# Learned estimates of DFT results for real and hypothetical materials (not calculations)

RaSrZr₁₀O₂₂ (P2₁/c) | ML-DFT-r2SCAN | elastic tensor component C12: 99 GPa
Sc₂CuSiBi₂Pd₂ (I-4m2) | ML-DFT-r2SCAN | elastic tensor component C12: 71 GPa
Ta₂Ti₃Nb₁₅P₁₀C₁₀ (P3m1) | ML-DFT-r2SCAN | elastic tensor component C12: 130 GPa
LiNaO₂ (Cmcm) | ML-DFT-r2SCAN | elastic tensor component C12: 33 GPa
Pd₃Ga₂Al (P4/mmm) | ML-DFT-r2SCAN | elastic tensor component C12: 151 GPa
Sc₇ZrB₂₄O₄₈ (P1) | ML-DFT-r2SCAN | elastic tensor component C12: 19 GPa
ScCoB₂ (Cmcm) | ML-DFT-r2SCAN | elastic tensor component C12: 104 GPa
Ca2Mo2Si2C (C2/m) | ML-DFT-r2SCAN | elastic tensor component C12: 59 GPa
Sr₄Cu₃O₆Se (Im-3m) | ML-DFT-r2SCAN | elastic tensor component C12: 78 GPa
SiSn9Ge6Rh7 (P-4m2) | ML-DFT-r2SCAN | elastic tensor component C12: 88 GPa
BaRa₇Ti₈O₂₄ (Pm-3m) | ML-DFT-r2SCAN | elastic tensor component C12: 108 GPa
Ag₇S₅ (C2/m) | ML-DFT-r2SCAN | elastic tensor component C12: 44 GPa